Estimated by a model fitted to DFT

| Crystal | Theory | Remark | Ideal work of separation [J/m²] |
|---|---|---|---|
| tetragonal Hf₂Si(001) deposited on monoclinic Ba₃P₁₄(010) | surrogate r²SCAN+rVV10 | this method failed a lab check: work of separation | 2.86 |
| orthorhombic Pd₃S(001) deposited on trigonal Ti₆O(0001) | surrogate r²SCAN+rVV10 | - | 4.23 |
| hexagonal Mg(101̄0) deposited on B2 TbMg(110) | surrogate r²SCAN+rVV10 | - | 1.43 |
| Pm-3m CuAu3(100) on Pa-3 CuS2(100) | surrogate r²SCAN+rVV10 | - | 1.62 |